* Sr6Y2Ga4O15 (C2, no. 5), magnesium on the yttrium site (Mg_Y), under the most favorable growth conditions for the defect: ML-r2SCAN with HSE06 band edges (remark: further charges may be stable) energy of defect formation with the Fermi level at the gap centre 0.04 eV
* copper antimony disulfide (I-42d, no. 122), sulfur antisite on the antimony site (S_Sb), under the most favorable growth conditions for the defect: ML-r2SCAN with HSE06 band edges (remark: further charges may be stable) energy of defect formation with the Fermi level at the gap centre 1.46 eV
* ordered Ga0.75Al0.25N (Cm, no. 8), cobalt on the gallium site (Co_Ga): an ML model of the study of a defect (r2SCAN, against HSE06's band edges) (remark: further charges may be stable) defect formation energy (DFE) with E_F at the center of the band gap, under defect-favoring growth conditions 2.44 eV
* Al7BN8 (Cm, no. 8), gold in an interstitial position (Au_i): an ML model of the study of a defect (r2SCAN, against HSE06's band edges) (remark: further charges may be stable) defect formation energy (DFE) with E_F at the center of the band gap, under defect-favoring growth conditions 5.84 eV
* BaLa2ZnS5 (I4/mcm), Sr on La's site, in the growth that favours it most: ML-r2SCAN with HSE06 band edges (remark: further charges may be stable) energy of defect formation with the Fermi level at the gap centre 0.10 eV
* dolomite-type SrMg(CO3)2, hydrogen in an interstitial position (H_i): an ML model of the study of a defect (r2SCAN+rVV10, against HSE06's band edges) (remark: further charges may be stable) defect formation energy (DFE) with E_F at the center of the band gap, under defect-favoring growth conditions 1.92 eV
* ordered Ge0.5Si2.5As2 (C2/m, no. 12), oxygen on the arsenic site (O_As), under the most favorable growth conditions for the defect: ML-r2SCAN with HSE06 band edges (remark: further charges may be stable) energy of defect formation with the Fermi level at the gap centre 2.62 eV
* cadmium selenide (F-43m, no. 216), samarium on the cadmium site (Sm_Cd), under the most favorable growth conditions for the defect: ML-r2SCAN+rVV10 with HSE06 band edges (remark: further charges may be stable) energy of defect formation with the Fermi level at the gap centre 0.52 eV